Estimates, from a fitted model

Columns: ML-estimated bulk modulus K [GPa]; ML-estimated indentation hardness [GPa]; ML-estimated Debye temperature [K]; ML-estimated ΔH_f [eV/atom]
Cs2VBiMoO8 32.4 2.62 210 -2.11
LaIn3O6 160 7.9 397 -2.38
YbFe0.48Ca1.52O4 131 8.1 442 -3.17
ZrVI0.4O3.6 98 9.0 406 -2.99
NaTeBiS5 26.6 1.18 192 -0.41
CdZn7O12 142 6.1 411 -1.27
Al12Pt17 204 7.6 302 -0.96
CaAs2F12 15.8 1.47 227 -2.64